# Approximate values from a learned model (not simulated directly)

At the ML-r²SCAN+rVV10 level, the (110) monoclinic La₄Sb₃Se surface in P2/c, monoclinic shows a work function of 3.17 eV.